formula	symmetry	method	E_f [eV/atom]
C12H30IKN6O6	R-3	ML-HSE06	-0.43
Ba2Cr3La3O15Ti2	Cmmm, #65	ML-r²SCAN+U	-3.28
CoMnPd2	P4/mmm, #123	ML-r2SCAN	-0.22
Al7CoF3H20N4S5	Pc, #7	ML-r²SCAN+rVV10	-0.90